Output of a DFT surrogate for real and hypothetical materials (not simulated directly)

ML-r2SCAN+rVV10 run on La2CCl (R-3m) finished: formation energy per atom = -1.30 eV atom⁻¹
ML-r²SCAN run on Ag2CoIr5 (P4/m, No. 83) finished: formation energy per atom = 0.15 eV atom⁻¹
ML-r²SCAN run on Y3Mg3Ir2Al (P-62m) finished: formation energy per atom = -0.58 eV atom⁻¹
ML-r²SCAN run on CaLa3Cu3Sn2P4Pd6 (Cm, No. 8) finished: formation energy per atom = -0.89 eV atom⁻¹
ML-r²SCAN run on La5BiSb4 (Immm, No. 71) finished: formation energy per atom = -1.49 eV atom⁻¹
ML-r²SCAN run on Lu2MgSnC (P4/mmm) finished: formation energy per atom = -0.62 eV atom⁻¹
ML-HSE06+D3 run on Ba5Ti2Ni2Sn6P10 (P6_3mc, No. 186) finished: formation energy per atom = -0.80 eV atom⁻¹
ML-r²SCAN run on MgRhAuZn (F-43m, No. 216) finished: formation energy per atom = -0.47 eV atom⁻¹